# Predictions of a model fitted to DFT for known or invented materials

Q: What does ML-r²SCAN give for LaLiAl2 (Cmcm)?
A: The plasma frequency ωp is 2.12 eV.

Q: What does ML-r²SCAN give for Hf2SnSe (R-3m)?
A: The plasma frequency ωp is 4.38 eV.